Rough figures, taken from calculations and perturbed at random

approximate HSE06 predicts that the Mg_Hf-N_O complex in HfO2 (Pca21) (remark: the host may rearrange around Mg_Hf–N_O(0)) has a position of the +2/0 level above the VBM of 2.14 eV.